Surrogate-model predictions

At the ML-r²SCAN+rVV10 level, a CdCN$_2$(01-12)/K$_3$AuO(110) junction shows a work of separation of 0.43 J/m2.

At the ML-r²SCAN+rVV10 level, the Sc(0001)–TiSi(001) interface (remark: this method has passed no lab check, and failed one on pairs that react) shows a work of separation of 3.04 J/m2.